# Estimates from a network trained on simulations (not first-principles results)

We ran ML-r²SCAN on the (001) surface of Ca8Zn8SiSn7Au16 in Amm2 and found that its work function is 4.25 eV. When a (001)-oriented surface of Hf-Pt-In compound Hf₄Pt₂In₅ in No. 10 is calculated with ML-r²SCAN, the work function is 4.30 eV. We ran ML-r²SCAN on the (10-14) surface of Hf3B3N in R-3m and found that its work function is 3.56 eV. We ran ML-r²SCAN on a (10-110)-oriented surface of lutetium tin carbide Lu₂SnC in No. 166 and found that its work function is 3.44 eV. When the (001) surface of Li2Zr9C6O6 in C2/m is calculated with ML-r²SCAN, the work function is 2.55 eV. We ran ML-r²SCAN on a (11-22)-oriented surface of Be-Zn compound BeZn₃ in No. 194 and found that its work function is 4.42 eV. We ran ML-r²SCAN on a (111)-oriented surface of gallium manganese boride GaMnB in No. 129 and found that its work function is 4.60 eV. We ran ML-r²SCAN on a (10-1)-oriented surface of Fe-Ga-V compound Fe₃Ga₃V₂ in No. 2 and found that its work function is 4.34 eV.